Q: What does ML-r²SCAN+rVV10 with HSE06 band edges give for trigonal Te(101̄0) on cubic ZnS(100)?
A: The valence band offset of Te with respect to ZnS is 1.05 eV.